Estimated by a model fitted to DFT

Crystal & Method & Work of separation per unit area [J/m^2] \\
\hline
cubic Mg2Sn(111)/cubic PbS(110) stack & ML-estimated r²SCAN+rVV10 & 0.8 \\
cubic RuAl(110)/tetragonal Mo3B2(100) stack & ML-estimated r²SCAN+rVV10 & 4.7 \\